Neural-network predictions for materials that may not exist.

- Ag6 B1 Ca2 [Fm3̄m, #225]: ML-DFT-PBEsol room-temperature resistivity 13.3 uOhm cm
- Cu7 Ga15 In6 Mg6 [P4̄b2, #117]: ML-DFT-r2SCAN room-temperature resistivity 18.1 uOhm cm
- Pu2 Zn1 Zr1 [P2₁/m, #11]: ML-DFT-PBEsol room-temperature resistivity 147 uOhm cm
- Co1 Ga5 Hf1 [P4/mmm, #123]: ML-DFT-r2SCAN room-temperature resistivity 16.2 uOhm cm
- Fe3 Rh6 Sc2 Zn1 [Pm3̄m, #221]: ML-DFT-r2SCAN room-temperature resistivity 10.8 uOhm cm
- Mg2 Pd1 Ru9 [P6₃/mmc, #194]: ML-DFT-r2SCAN room-temperature resistivity 44.6 uOhm cm
- In3 S1 Te4 [R3̄m, #166]: ML-DFT-r2SCAN room-temperature resistivity 120 uOhm cm
- Be17 Ga6 Mn2 Rh4 Y1 [P6̄m2, #187]: ML-DFT-PBEsol room-temperature resistivity 39.9 uOhm cm
- Al4 Au3 La2 Rh1 [P4̄m2, #115]: ML-DFT-r2SCAN room-temperature resistivity 39.0 uOhm cm
- Cu2 In5 O14 P3 Sc1 [P3̄m1, #164]: ML-DFT-r2SCAN room-temperature resistivity 64 uOhm cm
- Mg1 N1 Ni1 [P4/mmm, #123]: ML-DFT-r2SCAN room-temperature resistivity 8.3 uOhm cm
- B2 Sc1 [Immm, #71]: ML-DFT-r2SCAN room-temperature resistivity 9.8 uOhm cm
- Mg3 Pt2 Zr3 [P6̄2m, #189]: ML-DFT-PBEsol room-temperature resistivity 52 uOhm cm
- Ge1 Ti6 [P6₃/m, #176]: ML-DFT-r2SCAN room-temperature resistivity 136 uOhm cm
- B3 Mo3 Rh1 [Cmcm, #63]: ML-DFT-r2SCAN room-temperature resistivity 41.9 uOhm cm
- Al2 Lu1 [Fd3̄m, #227]: ML-DFT-r2SCAN room-temperature resistivity 23.8 uOhm cm